None of the values below was calculated or measured; each is a machine-learned estimate of what the named method would yield. Some random noise has been added.

Using surrogate r2SCAN, we find that the work of adhesion (energy per area to part the interface into relaxed surfaces, leaving the impurity where the energy is lower) for the Ba(110)/fluorite-type ThO2(111) junction incorporating O at an areal density of 6.6 nm^-2 (remark: not checked against measurements) is 0.4 J/m².
As for the O interstitial at the Si(111) face beneath a layer of LaGe (remark: an idealized interface), the interfacial dopant segregation energy with surrogate r2SCAN comes out at about -1.00 eV.
Our surrogate HSE06 estimate of the pair binding energy (energy of the isolated neutral defects minus that of the neutral pair) for a single W vacancy and the P-on-Se substitution on neighbouring sites in monolayer WSe2 is about 0.46 eV.
The surrogate r2SCAN data give the work of adhesion (energy per area to part the interface into relaxed surfaces, leaving the impurity where the energy is lower) for the Sr(111)/V2C(111) (ζ-Fe2N structure) interface with an amount of H equivalent to 1.88 ML (remark: not checked against measurements) as 1.5 J/m².
The value we adopt for the surrogate HSE06 defect binding energy (pair and separate parts all uncharged, positive means bound) of the Ru_i defect directly beside the B_i defect in silicon is 1.8 eV.
If surrogate HSE06 is used for the 1NN complex of substitutional Ba on the Zn site with the C_Zn substitutional defect in zinc-blende ZnSe, the resulting pair binding energy (energy of the isolated neutral defects minus that of the neutral pair) is about 1.22 eV.
The surrogate HSE06 number for the total cluster binding energy of the Be3SV cluster in Ge (remark: all defects neutral) is 4.3 eV.
